Surrogate-model predictions for possibly hypothetical materials (not simulated directly)

Sn2O3 (space group P21/c)
functional: ML-DFT-r2SCAN
mean linear thermal expansion at 300 K: 7 ppm/K

FrPt2Te3 (space group R-3m)
functional: ML-r2SCAN, quasi-harmonic to first order
mean linear thermal expansion at 300 K by r2SCAN: 14 10⁻⁶/K

VPt9In2 (space group P4/mmm)
functional: ML-DFT-r2SCAN
mean linear thermal expansion at 300 K: 10 ppm/K

CsLiUP2S8 (space group I4/m)
functional: ML-r2SCAN+rVV10
mean linear thermal expansion at 300 K: 20 ppm/K

Zn4S3Se (space group P-43m)
functional: ML-r2SCAN+rVV10
mean linear thermal expansion at 300 K: 7 ppm/K

CsZr3In3Te2S4 (space group Cmcm)
functional: ML-DFT-r2SCAN
mean linear thermal expansion at 300 K: 19 ppm/K

Sr9Ca3ZrTi3O20 (space group Cm)
functional: ML-r2SCAN, quasi-harmonic to first order
mean linear thermal expansion at 300 K by r2SCAN: 11 10⁻⁶/K

V4Mo2C5 (space group C2/m)
functional: ML-r2SCAN, quasi-harmonic to first order
mean linear thermal expansion at 300 K by r2SCAN: 6 10⁻⁶/K

AuBSe2 (space group I-42d)
functional: ML-DFT-r2SCAN
mean linear thermal expansion at 300 K: 11 ppm/K

Y4N2S3 (space group Pnnm)
functional: ML-r2SCAN, quasi-harmonic to first order
mean linear thermal expansion at 300 K by r2SCAN: 9 10⁻⁶/K

Cr2PdC (space group P6_3/mmc)
functional: ML-DFT-r2SCAN
mean linear thermal expansion at 300 K: 10 ppm/K

tau4-FeAl3Si2 (space group Pbcn)
functional: ML-DFT-r2SCAN
mean linear thermal expansion at 300 K: 10 ppm/K

Sn6Rh2Pb3 (space group Cm)
functional: ML-r2SCAN, quasi-harmonic to first order
mean linear thermal expansion at 300 K by r2SCAN: 15 10⁻⁶/K

NbAl3 (space group I4/mmm)
functional: ML-r2SCAN, quasi-harmonic to first order
mean linear thermal expansion at 300 K by r2SCAN: 8 10⁻⁶/K

Pd3Ni7 (space group Im-3m)
functional: ML-DFT-r2SCAN
mean linear thermal expansion at 300 K: 13 ppm/K

Be2GeSe4 (space group I-42m)
functional: ML-r2SCAN+rVV10, quasi-harmonic to first order
mean linear thermal expansion at 300 K by r2SCAN: 9 10⁻⁶/K

Zn5Se4O (space group R3m)
functional: ML-DFT-r2SCAN
mean linear thermal expansion at 300 K: 8 ppm/K

TiCo6Si6 (space group P6/mmm)
functional: ML-r2SCAN, quasi-harmonic to first order
mean linear thermal expansion at 300 K by r2SCAN: 8 10⁻⁶/K

Pt19Ge12 (space group C2)
functional: ML-r2SCAN, quasi-harmonic to first order
mean linear thermal expansion at 300 K by r2SCAN: 10 10⁻⁶/K

CaZrO3 (space group Pbam)
functional: ML-DFT-r2SCAN
mean linear thermal expansion at 300 K: 9 ppm/K

Ba6CaHf(BO3)6 (space group R-3)
functional: ML-DFT-r2SCAN
mean linear thermal expansion at 300 K: 12 ppm/K

BeIn2S4 (space group Fd-3m)
functional: ML-DFT-r2SCAN
mean linear thermal expansion at 300 K: 10 ppm/K

LuAlO3 (space group R-3c)
functional: ML-r2SCAN, quasi-harmonic to first order
mean linear thermal expansion at 300 K by r2SCAN: 7 10⁻⁶/K

Ti3C2H (space group R3m)
functional: ML-r2SCAN, quasi-harmonic to first order
mean linear thermal expansion at 300 K by r2SCAN: 6 10⁻⁶/K

BiCrSe2 (space group C2/m)
functional: ML-r2SCAN, quasi-harmonic to first order
mean linear thermal expansion at 300 K by r2SCAN: 13 10⁻⁶/K

FeSn2GeS4 (space group P1)
functional: ML-r2SCAN, quasi-harmonic to first order
mean linear thermal expansion at 300 K by r2SCAN: 11 10⁻⁶/K

Ho3GeBiO8 (space group Pna21)
functional: ML-DFT-r2SCAN
mean linear thermal expansion at 300 K: 7 ppm/K

Rh2ZrIn (space group Fm-3m)
functional: ML-DFT-r2SCAN
mean linear thermal expansion at 300 K: 10 ppm/K

K2LiSbO4 (space group I-4)
functional: ML-DFT-r2SCAN
mean linear thermal expansion at 300 K: 22 ppm/K

Ta6Cu3Sn3SbSe16 (space group R3m)
functional: ML-DFT-r2SCAN
mean linear thermal expansion at 300 K: 11 ppm/K

Ba4Zn6Co3Pd2 (space group R-3c)
functional: ML-r2SCAN, quasi-harmonic to first order
mean linear thermal expansion at 300 K by r2SCAN: 17 10⁻⁶/K

MoCoSi (space group Pnma)
functional: ML-r2SCAN, quasi-harmonic to first order
mean linear thermal expansion at 300 K by r2SCAN: 7 10⁻⁶/K